Estimates for ideal, clean interfaces

We ran ML-estimated r2SCAN+rVV10 on Fm-3m NiSi2(111) on I4/mmm TiAl3(001) and found that its W_sep is 2.97 J m-2.

We ran ML-estimated r2SCAN+rVV10 on Fm-3m Ag(111) on I41/amd Mo2N(101) and found that its W_sep is 2.84 J m-2.

We ran ML-estimated r2SCAN+rVV10 on Mo3Al2C (100) on ZrIr3 (111) and found that its W_sep is 4.71 J m-2.

We ran ML-estimated r2SCAN+rVV10 on the LiTaO3 (10−10)–Pt3Sn (111) interface (remark: this method failed a lab check: a work of adhesion's change between two substrates) and found that its W_sep is 1 J m-2.

We ran ML-estimated r2SCAN+rVV10 on Cu2ZnGeTe4 (001) on BaZrO3 (100) and found that its W_sep is 1.1 J m-2.

When P63/mmc Tc(0001) on Pm-3m ScRh3(100) is calculated with ML-estimated r2SCAN+rVV10, the W_sep is 4.94 J m-2.

We ran ML-estimated r2SCAN+rVV10 on 4H SiC (0001)B on OsP2 (001) and found that its W_sep is 4.08 J m-2.

We ran ML-estimated r2SCAN+rVV10 on Bi (0001) on Sr2NI (0001) (remark: this method failed a lab check: work of separation) and found that its W_sep is 0.2 J m-2.

We ran ML-estimated r2SCAN+rVV10 on TiB (101) on Ta2B (101) and found that its W_sep is 4.52 J m-2.

When Fd-3m LaNi2(100) on Pm-3n W(100) is calculated with ML-estimated r2SCAN+rVV10, the W_sep is 4.61 J m-2.

We ran ML-estimated r2SCAN+rVV10 on HfW2 (111) on NbTe4 (111) and found that its W_sep is 3.5 J m-2.

We ran ML-estimated r2SCAN+rVV10 on BaAg5 (10-10) on ZrH2 (101) and found that its W_sep is 1.48 J m-2.

When TaSb2 (20-1) on TiSi (110) is calculated with ML-estimated r2SCAN+rVV10, the W_sep is 1.67 J m-2.

When YOF (0001) on hexagonal MoS2 (0001) is calculated with ML-estimated r2SCAN+rVV10, the W_sep is 0.25 J m-2.

When P-62m TaN(11-20) on Fd-3m PrMg2(110) is calculated with ML-estimated r2SCAN+rVV10, the W_sep is 2.8 J m-2.

When Co2FeAl (110) on Sc4C3 (110) is calculated with ML-estimated r2SCAN+rVV10 (remark: this method failed a lab check: work of separation), the W_sep is 2.95 J m-2.

We ran ML-estimated r2SCAN+rVV10 on P42/mnm RuO2(100) on F-43m CuBr(110) (remark: this method failed a lab check: work of separation) and found that its W_sep is 0.67 J m-2.

When TaN (11-20) (P-6m2) on Na (110) is calculated with ML-estimated r2SCAN+rVV10, the W_sep is 1.42 J m-2.

We ran ML-estimated r2SCAN+rVV10 on ZrC (100) on ErMg (100) and found that its W_sep is 2.33 J m-2.

We ran ML-estimated r2SCAN+rVV10 on Dy2O2Te (101) on RbLaS2 (0001) and found that its W_sep is 0.36 J m-2.

When the LaOBr (001)–Mg (0001) interface is calculated with ML-estimated r2SCAN+rVV10 (remark: this method failed a lab check: a work of adhesion's change between two substrates), the W_sep is 0.2 J m-2.

We ran ML-estimated r2SCAN+rVV10 on Fd-3m NdMg2(111) on Pmn21 WTe2(001) and found that its W_sep is 1.34 J m-2.

When Ti3AlC (110) on Co2B (110) is calculated with ML-estimated r2SCAN+rVV10, the W_sep is 5.01 J m-2.

When the HfSi (111)–Ca (111) interface is calculated with ML-estimated r2SCAN+rVV10 (remark: this method has passed no lab check, and failed one on pairs that react), the W_sep is 1.92 J m-2.